{"compound": "La16Sb4PtRh", "space_group": "P4mm", "system": "(110) surface", "method": "ML-DFT (r2SCAN)", "surface formation energy [J m⁻²]": 0.8}
{"compound": "orthorhombic Zr-Co compound Zr5Co3(031) slab", "space_group": "Immm", "method": "ML-DFT (r2SCAN)", "surface formation energy [J m⁻²]": 1.9}
{"compound": "triclinic Dy5TcB6O18(1-24) slab", "space_group": "P-1", "method": "ML-DFT (r2SCAN)", "surface formation energy [J m⁻²]": 1.1}
{"compound": "triclinic C6H13Cl2NO2PtS(20-1) slab", "space_group": "P-1", "method": "ML-DFT (r2SCAN)", "surface formation energy [J m⁻²]": 0.0}
{"compound": "monoclinic Mo3HS4(111) slab", "space_group": "C2/m", "method": "ML-r2SCAN+rVV10", "surface formation energy [J m⁻²]": 0.8}
{"compound": "Ba6ZrO8", "space_group": "Fm-3m", "system": "(211) surface", "method": "ML-DFT (r2SCAN)", "surface formation energy [J m⁻²]": 0.7}
{"compound": "cubic magnesium titanium nitride (MgTi3N4)", "space_group": "Pm-3m", "system": "(210) slab", "method": "ML-r2SCAN+rVV10", "surface formation energy [J m⁻²]": 2.4}
{"compound": "tetragonal lead cobalt vanadium oxide (PbCo2V2O8)", "space_group": "I41cd", "system": "(100) slab", "method": "ML-DFT (r2SCAN)", "surface formation energy [J m⁻²]": 0.7}
{"compound": "In31ZrTe16O32", "space_group": "Cm", "system": "(100) surface", "method": "ML-r2SCAN+rVV10", "surface formation energy [J m⁻²]": 0.6}
{"compound": "rhombohedral In4BeAs4Se(11-23) slab", "space_group": "R3m", "method": "ML-r2SCAN+rVV10", "surface formation energy [J m⁻²]": 0.8}
{"compound": "Sc2ZrZn2", "space_group": "Cmcm", "system": "(010) surface", "method": "ML-DFT (r2SCAN)", "surface formation energy [J m⁻²]": 1.4}
{"compound": "orthorhombic yttrium thorium nitride (YTh2N3)", "space_group": "Immm", "system": "(105) slab", "method": "ML-r2SCAN+rVV10", "surface formation energy [J m⁻²]": 1.7}
{"compound": "rhombohedral neodymium holmium titanium oxide (Nd3HoTi4O14)", "space_group": "R-3m", "system": "(21-31) slab", "method": "ML-DFT (r2SCAN)", "surface formation energy [J m⁻²]": 1.3}
{"compound": "Ra2PbO4", "space_group": "Cmce", "system": "(001) surface", "method": "ML-DFT (r2SCAN)", "surface formation energy [J m⁻²]": 0.7}
{"compound": "monoclinic yttrium scandium chromium sulfide (Y2ScCrS6)", "space_group": "P21/c", "system": "(011) slab", "method": "ML-DFT (r2SCAN)", "surface formation energy [J m⁻²]": 0.8}
{"compound": "Ba3Bi3TaO12", "space_group": "R-3m", "system": "(10-14) surface", "method": "ML-DFT (r2SCAN)", "surface formation energy [J m⁻²]": 0.7}